Estimates, from a fitted model

Columns: ML-estimated fusion temperature [kelvins]; ML-estimated formation enthalpy [eV per atom]; ML-estimated volume per atom [Å^3]; ML-estimated bulk modulus [GPa]
YbPt₅ 2167 -0.53 17.6 197
Cs₂PdSe₂ 1003 -1.04 33 27.7
SbF₅ 374 -2.26 15.1 14.2
Mn₃RuO₈ 1685 -1.66 9.8 214
Co₀.₂₅Hg₀.₇₅Se₁.₉₆ 873 -0.23 25 41.3
MgGeS₃ 1113 -0.97 21 48.0
LiSCN (Pnma) 517 -0.38 17.5 14.4
YN₁₀ 604 0.20 14.7 25.1
Fe₄Si₃Ru₇Pt 1651 -0.31 13.1 248
GdReCuO₆ 1477 -2.13 13.0 104
Zr5In3 1835 -0.42 23 96
S(NO₃)₂Cl₂ 262 -0.32 16.6 9.1
Yb₃Tl₅ 1074 -0.44 28 43.0
Ni2Sn3 1119 -0.25 18.2 109
Ga3Ag5TeS6 1106 -0.49 22 55
SrB2 2094 -0.27 15.0 99
Br₅Re 508 -0.42 30 11.2
Cl₁₈PrRb₃S₃ 539 -1.12 29 11.4
Cs₃TbTl₂Br₈ 876 -1.76 40 13.9
Rb₃FeBr₆ 749 -1.55 35 14.7
CaGaBr₅ 617 -1.59 32 14.7
Tl2SiO3 942 -1.92 18.4 30.9
FeI₃ 619 -0.30 36 12.8
K3BiCl6 763 -1.73 30 15.3